Estimated by a model fitted to DFT

Task: estimate the ML-r2SCAN+rVV10 result for BaMoO₃(100) on top of As₂Te₃(100) (remark: this method failed a lab check: work of separation).
Answer: work of separation 0.68 J m⁻²

Q: What does ML-r2SCAN+rVV10 give for NiMnSb(111) on top of ZrSi(010)?
A: The work of separation is 2.74 J m⁻².

Q: What does ML-r2SCAN+rVV10 give for Sr(0001) on top of IrGe(011)?
A: The work of separation is 2.47 J m⁻².

Q: What does ML-r2SCAN+rVV10 give for monoclinic Ga₂O₃(100) on top of FeSe₂(101)?
A: The work of separation is 0.43 J m⁻².

Q: What does ML-r2SCAN+rVV10 give for P6/mmm ThIr5(11-21) on P-6m2 ZrTe(10-11)?
A: The work of separation is 3.59 J m⁻².

Task: estimate the ML-r2SCAN+rVV10 result for Ga(010) on graphite-structured C(0001) (remark: this method failed its lab check).
Answer: work of separation 0.28 J m⁻²

Task: estimate the ML-r2SCAN+rVV10 result for YPt₃(110) on top of ScSi(010).
Answer: work of separation 4.8 J m⁻²

Q: What does ML-r2SCAN+rVV10 give for Rh(111) on N-terminated Ta₂N(1̄21̄1) (remark: this method has passed no lab check, and failed one on pairs that react)?
A: The work of separation is 4.45 J m⁻².

Task: estimate the ML-r2SCAN+rVV10 result for Pd₃B(001) on top of KLaO₂(101̄4) (remark: this method failed a lab check: work of separation).
Answer: work of separation 0.84 J m⁻²

Q: What does ML-r2SCAN+rVV10 give for Ga(111) on top of Mg₃NF₃(100) (remark: this method failed a lab check: work of separation)?
A: The work of separation is 0.92 J m⁻².

Task: estimate the ML-r2SCAN+rVV10 result for HfB₂(101̄1) on top of Hf₅Ge₃(101̄0).
Answer: work of separation 4.25 J m⁻²

Q: What does ML-r2SCAN+rVV10 give for hexagonal Co(101̄1) on top of Cu(111)?
A: The work of separation is 3.87 J m⁻².